Estimates, from a fitted model

Columns: ML-estimated bulk modulus B [GPa]; ML-estimated highest optical phonon frequency [cm-1]
SrTi₁.₀₇Si₀.₉₃O₅, 122 1022
YSc₆S₄, 87 334
Al₀.₈Fe₀.₉₄₈Co₅.₃₇₂W₀.₈₈, 212 328
Ir0.94Ru0.06, 346 208
Ni₂O₂(TeO₃), 171 742
CaCrSe₄, 43.5 319
Zn₁.₈₂Mg₀.₁Sb₁.₀₄O₄ (space group Fd3̄m), 146 758
Pr₂Ti₂O₇, 169 773